# Approximate values from a learned model for possibly hypothetical materials (not first-principles results)

compound; symmetry; system; functional; dissolution energy from the elemental solute [eV]
Ag; Fm-3m; dilute Sn solute; ML-DFT-r2SCAN; 0.04
Pd; R-3m; dilute Au dopant; ML-r2SCAN+rVV10; -0.08
W; -; dilute Cu dopant; ML-DFT-r2SCAN; 1.63
Mo; -; dilute Ru dopant; ML-DFT-r2SCAN; 0.60